Predictions of a model fitted to DFT for known or invented materials

Task: estimate the ML-r2SCAN with HSE06 band edges result for a P_O center in Ba₈Al₁₀O₅(BO₃)₁₂ in #2 (in the growth environment that most promotes this defect) (remark: further charges may be stable).
Answer: formation energy (E_F = E_g/2) 3.52 eV

Q: What does ML-r2SCAN+rVV10 give for the (141) surface plane of Dy₉Se₈F₁₁ in #44?
A: The E_surf is 0.86 J m⁻².

Q: What does ML-r2SCAN+rVV10 give for a-Ga₅₅In₂₄Te₂₁ (remark: a learned potential made the glass)?
A: The mass density (ρ) is 5.87 g/cm³.

Task: estimate the ML-r2SCAN result for Zr₄Ta₇Bi₂P₃C₇ in #99.
Answer: estimated band gap 0.00 eV

Task: estimate the ML-r2SCAN+rVV10 result for K₂Ga₈Bi₇Sb₃P₆ in #174.
Answer: B_0 36.9 GPa

Task: estimate the ML model of a dielectric-dependent hybrid+SOC result for AgTaO₃/La₀.₅Y₀.₅ScO₃ on a (001) Ba₀.₅Sr₀.₅ZrO₃ substrate (remark: this method failed a lab check).
Answer: hole barrier from AgTaO₃ into La₀.₅Y₀.₅ScO₃ 0.65 eV

Q: What does ML-r2SCAN+U+rVV10 give for Li₆Si₂Ni₆Ge₄O₂₁ in #4?
A: The G is 60 GPa.

Task: estimate the ML-r2SCAN+rVV10 result for Zn3Ga2GeSe8 in P-4.
Answer: B_0 46.6 GPa

Task: estimate the ML-r2SCAN result for the (110) surface of Ca16InPd7Pt4 in P2/m.
Answer: work function Φ 2.87 eV

Task: estimate the ML-r2SCAN result for BaSb₂S₄ in #11.
Answer: direction-averaged phonon thermal conductivity of the isotopically pure crystal at 300 K from the Boltzmann transport equation with r2SCAN 1.15 W/m·K

Q: What does ML-r2SCAN give for Sr₂AsO₃N in #62?
A: The estimated band gap is 3.61 eV.

Q: What does ML-HSE06+SOC give for In0.9375Ga0.0625As0.9375Sb0.0625/In0.5625Al0.4375As0.25P0.75 on InAs(001) (remark: this method failed a lab check)?
A: The electron barrier from In₀.₉₃₇₅Ga₀.₀₆₂₅As₀.₉₃₇₅Sb₀.₀₆₂₅ into In₀.₅₆₂₅Al₀.₄₃₇₅As₀.₂₅P₀.₇₅ is 0.85 eV.

Task: estimate the ML-r2SCAN+rVV10 result for P-3m1 SiTe2(01-11) on Fddd Sc2S3(111) (remark: this method failed a lab check).
Answer: W_sep 0.37 J m⁻²

Task: estimate the ML-r2SCAN result for Ca4Mg4HgB4O15 in Cc (at 300 K).
Answer: lattice thermal conductivity without isotope scattering 1.88 W/m·K

Task: estimate the ML-r2SCAN result for YSc₈Bi₇O₂₄ in #15.
Answer: effective mass of holes 3.6 m_0

Q: What does ML-r2SCAN with HSE06 band edges give for Ag on Hf's site in Ca2HfZrO6 in P21/c (in the growth that favours it most) (remark: further charges may be stable)?
A: The formation energy (E_F = E_g/2) is 1.04 eV.

Task: estimate the ML-r2SCAN result for ZrTa₇Ti₂₄N₄₀ in #148.
Answer: ΔE_f -1.63 eV atom⁻¹

Q: What does ML-r2SCAN give for Cd₃O₂S in #9?
A: The direction-averaged phonon thermal conductivity of the isotopically pure crystal at 300 K from the Boltzmann transport equation with r2SCAN is 4.0 W/m·K.

Q: What does ML-r2SCAN give for a neutral Vac_Sc center in Lu₂Sc₂V₂GeO₉ in #139 (Sc-rich growth conditions)?
A: The ΔE_f is 4.90 eV.

Q: What does ML-HSE06 give for ZnAl₁₄SnO₂₄ in #2?
A: The estimated band gap is 5.77 eV.

Task: estimate the ML-r2SCAN result for Pt₄Pb₄SeSO₆ in #15 (remark: without LO-TO splitting).
Answer: highest Γ-point phonon frequency 720 cm⁻¹

Task: estimate the ML-r2SCAN result for chalcopyrite LiAlTe₂.
Answer: direction-averaged phonon thermal conductivity of the isotopically pure crystal at 300 K from the Boltzmann transport equation with r2SCAN 7.2 W/m·K

Task: estimate the ML-r2SCAN result for Na6ScMn3In2S12 in P-42m (remark: without LO-TO splitting).
Answer: highest Γ-point phonon frequency 362 cm⁻¹

Task: estimate the ML model of a dielectric-dependent hybrid+SOC result for BaSn0.75Ge0.25O3/SrZrO3 on CaHfO3(001) (remark: this method failed a lab check).
Answer: hole barrier from BaSn₀.₇₅Ge₀.₂₅O₃ into SrZrO₃ 0.00 eV

Task: estimate the ML-HSE06 result for NiFeTi₂O₆ in #2.
Answer: estimated band gap 2.38 eV

Q: What does ML-r2SCAN give for In₆MoIr₅ in #65?
A: The estimated band gap is 0.00 eV.

Q: What does ML-HSE06+SOC give for Zn₀.₆₂₅Cd₀.₃₇₅S₀.₈₁₂₅Se₀.₁₈₇₅/InP on a (001) GaAs substrate (remark: this method failed a lab check)?
A: The electron barrier from Zn₀.₆₂₅Cd₀.₃₇₅S₀.₈₁₂₅Se₀.₁₈₇₅ into InP is -0.09 eV.

Task: estimate the ML-r2SCAN+U result for MgZn3O4 in Pmn21 (remark: without LO-TO splitting).
Answer: highest Γ-point phonon frequency 565 cm⁻¹

Task: estimate the ML-r2SCAN+rVV10 result for a-SiO₂-Al₂O₃-Ta₂O₅ (molar ratio 67.5:27.2:5.3) (remark: a learned potential made the glass).
Answer: formation energy -3.03 eV atom⁻¹

Task: estimate the ML-r2SCAN+rVV10 result for the WS₂(0001)/AlInP₂(112) [zincblende (110)] interface (remark: this method failed a lab check).
Answer: W_sep 0.24 J m⁻²

Task: estimate the ML-r2SCAN result for Bi₃Te₂S in #164.
Answer: B_0 25.0 GPa

Q: What does ML-r2SCAN, averaged at 300 K, over all directions give for Na₂Dy₂Se₃S in #4?
A: The average hole effective mass is 0.78 m_0.